Estimates for ideal, clean interfaces

- P63/mmc BaAgSb(10-10) on P63/mmc GaS(0001): estimated r2SCAN+rVV10 work of separation 0.5 J/m2